Neural-network predictions for real and hypothetical materials:

We ran ML-PBEsol on Mo5Pt (Cmmm) and found that its resistivity at 300 K is 25 μΩ cm.
We ran ML-r2SCAN on Mo3P on ZnO(000-1) and found that its interface energy is 0.4 J/m².
We ran ML-r²SCAN+rVV10 on amorphous Hf61Sc26Si13 oxide (remark: a learned potential made the glass) and found that its density is 7.3 g/cm³.
We ran ML-HSE06 on non-crystalline Sc–Si–O–N (29.2 at.% Sc, 10.2 at.% Si, 53.3 at.% O and 7.3 at.% N) (remark: a learned potential made the glass) and found that its predicted gap with tail states is 4.5 eV.
We ran ML-GW (G0W0@r²SCAN) on Mg2Sc3CdAs3S3 (R3m) and found that its predicted band gap is 1.3 eV.
When RbMgO2(PO4)·3H2O (P2_1) is calculated with ML-r2SCAN, the predicted band gap is 5.5 eV.
We ran ML-r2SCAN on Pd8Au7In3 (Cmmm) and found that its energy of formation is -0.3 eV per atom.
When the K_Sr defect in SrCdSe2 (Pmc2_1) is calculated with ML-r²SCAN+rVV10 with HSE06 band edges (remark: further charges may be stable), the transition level above valence band (0/-1) is 0.3 eV.
We ran an ML model of a dielectric-dependent hybrid + spin-orbit coupling on a BaxPb1−xSnO3 (x = 0.5)/lead titanate heterostructure on a (001) SrHf0.25Sn0.75O3 substrate (remark: this method failed a lab check) and found that its hole barrier from the first layer into the second is -1.1 eV.
When La4Ni3SnGeMo5N9 (P4mm) is calculated with ML-r2SCAN, the predicted band gap is 0.0 eV.
When the B_i defect in BiScTe3 (Cmcm) (in the growth that favours it most) is calculated with ML-r²SCAN+rVV10 with HSE06 band edges (remark: further charges may be stable), the formation energy with Fermi level in mid gap is 2.6 eV.
When CaMgAl2Si2N6 (Pc) is calculated with ML-r2SCAN, the electronic permittivity is 4.3.
We ran ML-r2SCAN on a (010)-oriented Ba3PtIrO7 surface (Cmcm) and found that its adsorption energy of CO by r2SCAN is -0.8 eV.
When MgIr2Sn2 (Pmmn) is calculated with ML-r2SCAN, the shear modulus is 55 GPa.
When InGa3Sb4 (Cm) is calculated with ML-HSE06+D3, the energy of formation is -0.2 eV per atom.
We ran ML-r²SCAN with hybrid band edges on amorphous Al0.8Zr0.2O1.6 on InAs (remark: a learned potential made the glass; this method failed a lab check) and found that its electron barrier is 3.6 eV.
We ran ML-HSE06 on the H_i defect in CsAg5Te3 (P4_2/mnm) (remark: further charges may be stable) and found that its transition level above valence band (+1/0) is 0.5 eV.
We ran ML-r²SCAN+U on NaNi(SO4)F (P2_1/c) and found that its mean electron mass is 28 electron masses.
When C6H8ClN3O2 (P-1) is calculated with ML-r²SCAN+rVV10, the hole mass is 8 m_e.
We ran ML-r²SCAN with HSE06 band edges on ZrPd3 on Si(001) (remark: this method failed a lab check) and found that its electron barrier is 0.5 eV.
We ran ML-r²SCAN with HSE06 band edges on a Mo3Ga/4H-SiC(000-1) Schottky contact (remark: this method failed a lab check) and found that its electron barrier is 1.6 eV.
When Rb4Au2Cl (Fdd2) is calculated with ML-r2SCAN, the energy of formation is -0.8 eV per atom.
When Sr10Ca6Pt2Rh5 (P4/mmm) is calculated with ML-r2SCAN, the shear modulus is 16 GPa.
When Li8P2Te (Immm) is calculated with ML-r2SCAN, the mean electron mass is 0.4 electron masses.